A fitted model's guesses for materials that may not exist.

PdAu2Zn3 in P6/mmm, no. 191 / ML-DFT-r2SCAN / formation energy: -0.30 eV per atom
FrAl(SO4)2 in P-3, no. 147 / ML-DFT-r2SCAN / formation energy: -2.05 eV per atom